Surrogate-model predictions for known or invented materials (not simulated directly)

According to ML-DFT-r2SCAN, CuFSeSn (space group P4/nmm, tetragonal) has a hole mass of 0.85 mₑ. At the ML-DFT-r2SCAN level, Mg4ZrO6 (space group R-3c) shows a hole mass of 2.20 mₑ. According to ML-DFT-r2SCAN, BaCd2Si2O7 (space group Cmcm) has a hole mass of 2.80 mₑ. According to ML-DFT-r2SCAN, CaPdP2O7 (space group Imma) has a hole mass of 1.01 mₑ. According to ML-r2SCAN+rVV10, ClO4Pb2S2Sc3 (space group Pnma, orthorhombic) has a hole mass of 0.91 mₑ. According to ML-r2SCAN+rVV10, ClNa3O14Re3Ta (space group P-3, trigonal) has a hole mass of 12.8 mₑ. According to ML-DFT-r2SCAN, Mg11O16V5 (space group Pban, orthorhombic) has a hole mass of 12.2 mₑ. According to ML-r2SCAN+rVV10, BeFe4S8Zn (space group Ama2, orthorhombic) has a hole mass of 2.27 mₑ.